Output of a DFT surrogate for possibly hypothetical materials (not first-principles results)

When NpSc2Rb2Se6 in C2/m is calculated with ML-r2SCAN+rVV10, the hole mass is 4.3 m_e. We ran ML-r2SCAN+rVV10 on C16H13Cl3O5 in P2_1 and found that its hole mass is 10.7 m_e.